Task: estimate the ML-DFT-r2SCAN result for the (132) surface of Al5As3Te3 (Pmm2).
Answer: surface energy per unit area 0.6 J m-2

Q: What does ML-r2SCAN with HSE06 band edges give for substitutional neodymium on the potassium site in potassium metatitanate (Cc) (remark: further charges may be stable; 4f levels left out)?
A: The (0/-1) defect level above the top of the valence band is 5.1 eV.

Task: estimate the ML model of the study of adsorption in HSE06+D4 (starting from r2SCAN's structures) result for the (123) surface of La3Cu11 (Immm).
Answer: ΔE_ads of S (HSE06-D4) -2.8 eV

Q: What does ML-r2SCAN, quasi-harmonic to first order give for BaPr2W2C4 (Pmmm)?
A: The mean linear thermal expansion coefficient at 300 K from r2SCAN is 6 ppm/K.

Task: estimate the ML-DFT-r2SCAN result for Pt4CuZn5 (P4/mmm).
Answer: plasma frequency 6.9 eV

Q: What does ML-DFT-HSE06 give for the copper tantalum sulfide(1 1 0) surface (P-43m) (from the bulk band edges)?
A: The ionization energy is 5.5 eV.

Q: What does ML-DFT-r2SCAN give for ErRh3Si2 (Cccm)?
A: The plasma frequency is 3.6 eV.

Task: estimate the ML-r2SCAN+rVV10 result for the Ag2CuVTe4(0 0 1) surface (P-42m) (from the bulk band edges).
Answer: ionization energy 4.2 eV

Task: estimate the ML-r2SCAN+rVV10 with HSE06 band edges result for CuZn(110) on a CuAlO2(01−12) substrate.
Answer: Schottky barrier to the conduction band 1.7 eV

Task: estimate the ML-DFT-r2SCAN result for BaAu2GeSe4 (P2_12_12).
Answer: bulk elastic modulus 28 GPa

Task: estimate the ML-r2SCAN+rVV10 with HSE06 band edges result for the cubic LuS(100)/tetragonal AgTcO4(001) interface (remark: this method failed a lab check).
Answer: Schottky barrier to the conduction band 0.2 eV

Q: What does ML-DFT-r2SCAN give for the GaN(10-10)–TaSi2 interface?
A: The interface energy is 1.9 J m-2.

Q: What does ML-r2SCAN+rVV10 give for HgGeSe4 (C2/m)?
A: The plasma frequency is 1.5 eV.

Task: estimate the ML-HSE06 with spin–orbit coupling result for the In0.125Al0.8125Ga0.0625N/AlGaN (Al content 6.25%) heterojunction (substrate: AlN(0001)) (remark: this method failed a lab check).
Answer: conduction band discontinuity ΔEc (positive if higher in Al0.0625Ga0.9375N) -0.4 eV

Task: estimate the ML-r2SCAN+rVV10 result for bilayer VSiS3 (remark: this method failed a lab check).
Answer: work of separation 0.28 J m-2

Q: What does ML-r2SCAN+rVV10 with HSE06 band edges give for NbS2/1L-WSi2N4 (remark: this method failed a lab check)?
A: The Schottky barrier to the conduction band is 2.4 eV.

Q: What does ML-r2SCAN+rVV10 with HSE06 band edges give for hexagonal MoTe2(0001) covered by cubic AlAs(110)?
A: The valence band discontinuity ΔEv (positive if higher in AlAs) is -0.6 eV.

Task: estimate the ML-r2SCAN+U result for RhMgMnSnO6 (P-1) (remark: without LO-TO splitting).
Answer: highest Γ-point phonon frequency 691 cm-1

Task: estimate the ML-r2SCAN+rVV10 result for ordered Sn0.125Ge0.875Te4Au (P-31m).
Answer: predicted band gap Eg 0.0 eV

Task: estimate the ML-DFT-r2SCAN result for Mg2ScZn3Ir8Pt4 (Cmmm).
Answer: plasma frequency 5.3 eV

Task: estimate the ML-DFT-r2SCAN result for NiAs2F8 (C2/m).
Answer: mh* 6 m_0

Q: What does ML-DFT-r2SCAN give for La2Se2S (Immm) (at 300 K)?
A: The isotopically pure lattice thermal conductivity is 4 W/(m·K).

Task: estimate the ML-DFT-r2SCAN result for RbVN2 (Fd-3m).
Answer: direction-averaged phonon thermal conductivity of the isotopically pure crystal at 300 K from the Boltzmann transport equation with r2SCAN 7 W/(m·K)

Q: What does ML-r2SCAN+D3 give for amorphous Se47As41Ga12 (remark: a learned potential made the glass)?
A: The formation energy is -0.1 eV per atom.